Machine-learning estimates for possibly hypothetical materials (not first-principles results).

formula; symmetry; method; static dielectric constant
Ba2BiAlTe3Se2; P21/c; ML-DFT (r2SCAN); 20.0
monoclinic RuO₅Se; No. 15; ML-r2SCAN and HSE06; 21.9
rhombohedral Na₂MgC₂O₆; No. 166; ML-DFT (r2SCAN); 6.53
rhombohedral FeAlSc₂O₆; No. 148; ML-r2SCAN+U, with HSE06's ε∞; 19.6
orthorhombic Ra₄TeO₃; No. 53; ML-r2SCAN and r2SCAN+rVV10; 21.4
triclinic V₂TiCeO₆; No. 1; ML-r2SCANh; 21.9
monoclinic SnCu₂Ra₂S₅; No. 12; ML-DFT (r2SCAN); 18.7
monoclinic SbS₂O₈; No. 12; ML-PBEsol+U; 10.1